Approximate values: calculated results with some random noise added.

With the approximate HSE06 functional, the binding energy (positive if they attract) (between neutral defects) for Ca on Al's site next to interstitial H in α-Al2O3 (R-3c) works out to 6.31 eV.
The binding energy (positive if they attract) (between neutral defects) obtained with approximate HSE06 for a N-site vacancy complexed with Hf substituting for Si in β-Si3N4 (P63/m) is 2.17 eV.
What does approximate HSE06 give for the binding energy (positive if they attract) (between neutral defects) of C substituting for As complexed with Be substituting for Ga in GaAs? about -0.7 eV.
Question: For Zn substituting for Ga complexed with a Ga-on-As antisite in GaAs, what is the binding energy (positive if they attract) (between neutral defects) in approximate HSE06? Answer: about 1.54 eV.
The table lists the approximate HSE06 binding energy (positive if they attract) (between neutral defects) for a Si-site vacancy complexed with P substituting for Si in 4H-SiC (remark: P_Si–v_Si can rearrange into a lower defect; v_Si can rearrange into a lower defect) as about 2.5 eV.
Approximate HSE06 predicts the binding energy (positive if they attract) (between neutral defects) for La substituting for Zr complexed with F substituting for O in zircon (ZrSiO4) to be about 6.24 eV.
Within approximate HSE06, the binding energy (positive if they attract) (between neutral defects) for a native O interstitial complexed with the H interstitial in α-Al2O3 (R-3c) comes to about 2.79 eV.
As for Zn substituting for Al complexed with Ti substituting for Al in AlN, the binding energy (positive if they attract) (between neutral defects) with approximate HSE06 comes out at 3.5 eV.
With exchange and correlation described by approximate HSE06, the binding energy (positive if they attract) (between neutral defects) for a substitutional Se dopant complexed with a substitutional Au dopant in Si is about 2.10 eV.
System: Sr on La's site next to a vacancy of La in hexagonal La2O3 (P-3m1) (remark: the host may rearrange around Sr_La–v_La(0); the host may rearrange around v_La(0)); functional: approximate HSE06; binding energy (positive if they attract) (between neutral defects): 1.60 eV.
This section concerns an O-site vacancy complexed with a Cu-site vacancy in Cu2O (Pn-3m) (remark: the host may rearrange around v_Cu(0)), whose binding energy (positive if they attract) (between neutral defects) in approximate HSE06 is about -0.12 eV.
Within approximate HSE06, the binding energy (positive if they attract) (between neutral defects) for Zn substituting for Al complexed with F substituting for O in α-Al2O3 (R-3c) comes to 7.7 eV.
The binding energy (positive if they attract) (between neutral defects) for Hf substituting for In complexed with Al substituting for In in cubic In2O3, according to approximate HSE06, is -0.7 eV.
For Zr substituting for Hf complexed with Ba substituting for Hf in m-HfO2 (remark: the host may rearrange around Ba_Hf–Zr_Hf(0); the host may rearrange around Ba_Hf(0)), approximate HSE06 gives the binding energy (positive if they attract) (between neutral defects) as about 0.05 eV.
For reference, the approximate HSE06 binding energy (positive if they attract) (between neutral defects) for Mg substituting for Ga complexed with Mg substituting for Ga in GaN is 0.10 eV.
Question: For Cu substituting for Ga complexed with C substituting for As in GaAs (remark: C_As–Cu_Ga(0) may not be converged), what is the binding energy (positive if they attract) (between neutral defects) in approximate HSE06? Answer: about -0.3 eV.
For Cl on Se's site next to N on Se's site in 2H-WSe2 (P63/mmc), the approximate HSE06 binding energy (positive if they attract) (between neutral defects) is 1.6 eV.
Q: What is the approximate HSE06 binding energy (positive if they attract) (between neutral defects) for Mg substituting for Ga complexed with C substituting for N in GaN? A: about 0.35 eV.
